Estimated by a model fitted to DFT

## alpha-Al2O3 [R-3c], Mg_Al-Re_Al complex
ML-predicted HSE06 results
remark: shallow levels aren't counted
-1/-2 charge-state transition energy above the VBM: 6.99 eV

## m-HfO2, interstitial F in the first coordination shell of a single Se atom replacing O
estimated HSE06 results
remark: shallow levels aren't counted
+3/+1 level, VBM-referenced: 1.41 eV

## 4H-SiC, Br_C-O_i complex
ML-HSE06 results
pair binding energy (Br_C(+3) + O_i(0) → Br_C–O_i(+3)): 0.11 eV

## wurtzite GaN, Si_Ga-Be_i pair
ML-HSE06 results
stabilization energy of the pair in Si_Ga(+1) + Be_i(+2) → Si_Ga–Be_i(+3): -0.97 eV